Approximate values: calculated results with some random noise added.

Within approximate HSE06 hybrid DFT, the binding energy (positive if they attract) (Al_Si(-1) + Sn_Si(0) → Al_Si–Sn_Si(-1)) for the complex formed by substitutional Al and substitutional Sn in Si comes to about 0.00 eV.
The short answer is that the approximate r2SCAN meta-GGA segregation energy (from the interior of Al0.5Ga0.5As) for Ge replacing Al or Ga at the interface of Al$_{0.5}$Ga$_{0.5}$As grown on GaAs(001) (at a coverage of 0.78 × 10¹⁴ atoms cm⁻²) is 0.07 eV.
The value we adopt for the approximate HSE06 + spin-orbit coupling shift of the electron barrier of the Ga-doped a-Ti$_{0.50}$Si$_{0.50}$/Si contact (sample 17, dopant on Si site 1 in plane 3, with 4 Si neighbors) is 0.6 eV.
Density functional theory with approximate r2SCAN meta-GGA puts the segregation energy (from the interior of Ge) for Ga in place of Ge or Si at the interface of Ge on Si(110) (0.8×10¹⁴ per cm²) at about 0.03 eV.
System: Fm-3m Mg2Ge(110) on P213 RuSi(110); functional: approximate r²SCAN+rVV10 with HSE06 band edges; conduction offset (film less substrate): -0.7 eV.
